Mg3Ta3Al6Pt18Rh4 in Amm2; ML-r²SCAN; plasma frequency: 2.79 eV
Y5TeSO12 in P-1, S–Y exchange defect, charge: 0; ML-r²SCAN+U; energy cost of swapping two nearby atoms: 3.29 eV
La7CoPd4 in Cm; ML-r²SCAN; plasma frequency: 2.23 eV
Si2H26C23O14F10 in P-1; ML-r²SCAN+rVV10; enthalpy of formation: -0.89 eV/atom
CdZnO (Cd fraction 0.1875)/Mg0.125Cd0.125Zn0.75O, strained to ZnO (0001); ML-HSE06 with spin–orbit coupling (remark: this method failed a lab check); conduction band offset ΔEc (positive if lower in Cd0.1875Zn0.8125O): 0.30 eV
Nb7Mn6Cu6Hg2Al7(031) in Amm2; ML-RPBE; Ead of C using RPBE: 1.35 eV
amorphous Si25Ge44S31; ML-r²SCAN with HSE06's shift (remark: a learned potential made the glass; this method failed a lab check); estimated Eg (Tauc): 0.96 eV
amorphous Mg75Ta15Nb6Ti4 oxide; ML-r²SCAN+rVV10 (remark: a learned potential made the glass); formation energy per atom: -2.99 eV/atom
Lu2TaS6(0001) in P-31m; ML-r²SCAN+rVV10; vacuum work function: 6.88 eV
Ba4Sb4S11 in Pnnm; ML-r²SCAN+rVV10; bulk modulus K: 35.7 GPa
Pm-3m ZrRu(110) on Fm-3m NaCl(100); ML-r²SCAN+rVV10 with HSE06 band edges (remark: this method failed a lab check); n-type Schottky barrier height: 1.48 eV
BaZn2F6 in P-31m, (10-10) surface, from the bulk band edges; ML-HSE; ionisation energy: 8.96 eV
CaY2HfSe6 in R3m; ML-r²SCAN; estimated electronic band gap: 1.65 eV
R-3m KLuS2(0001) on Ia-3 La2O3(110); ML-r²SCAN+rVV10 (remark: this method failed a lab check); interfacial work of separation: 0.74 J/m2
ordered BeSn0.5Ge0.5P2 in I-4; ML-HSE; optical dielectric constant: 9.3
Ga0.9Ta0.1O1.6/Si gate stack; ML-r²SCAN with hybrid band edges (remark: a learned potential made the glass; this method failed a lab check); conduction band offset ΔEc (positive if lower in Si): -0.26 eV